Formula; Space group; Theory; Remark; Result
Li2AgSbS4; I-4; ML-r2SCAN+rVV10; -; mh* 1.59 m_0
Cd2GeSiN4; Pmn21; ML-r²SCAN; -; modulus of elasticity in shear 78 GPa
4H-SiC/In0.7Al0.3O0.91N0.39 interface; -; ML-r2SCAN with hybrid band edges; "a learned potential made the glass; this method failed a lab check"; conduction band offset of In0.7Al0.3O0.91N0.39 with respect to 4H-SiC -1.85 eV
YIn3/InP(001) metal-semiconductor junction; -; ML-r²SCAN; -; interfacial energy γ 0.13 J m-2